Estimates only: a machine-learned model predicted what each named method would give, and no value below is a calculation or measurement. Some random noise has been added.

In the case of substitutional B on the Si site at the junction of CaGe2 and Si(111) (remark: an idealized interface), the segregation energy per atom (most stable interface position minus a position inside the semiconductor) from ML-r2SCAN is 0.32 eV.
The value we adopt for the ML-r2SCAN bulk-to-interface segregation energy of the TaGe2/Ge(110) interface with Sn occupying one Ge site (remark: an idealized interface) is -0.2 eV.
ML-r2SCAN puts the dopant segregation energy (positive if the dopant prefers the semiconductor interior to every interface site) for interstitial Ni at the amorphous SnO2/Si(001) interface (remark: an idealized interface; a learned potential made the glass) at -0.19 eV.
Checked the ML-r2SCAN segregation energy (energy change on moving the dopant from inside the semiconductor to its most stable interface site) for Mg occupying one Ge site located at the Ge(001)/amorphous Ho0.7Si0.3O1.41N0.16 boundary (remark: an idealized interface; a learned potential made the glass) and got -1.9 eV.
The ML-r2SCAN functional places the dopant segregation energy (best interface site relative to the semiconductor interior, negative if the interface is preferred) for the Pt2Ga3 (relaxed from COD 7221119)/Si(111) interface with the Pd interstitial (remark: an idealized interface) at -1.1 eV.
Q: What is the ML-r2SCAN best-site segregation energy for an interface between Lu5Si3 and Ge(001) containing the Mn_i defect (remark: an idealized interface)? A: -2.86 eV.
Here the segregation energy for N occupying one Ge site at the interface between Bi and Ge(111) (remark: an idealized interface) is given by ML-r2SCAN as about -0.7 eV.
